formula & symmetry & theory & refractive index \\
\hline
AlGa2As3 & C2 & ML-HSEsol, of the electrons alone, at long wavelengths & 3.15 \\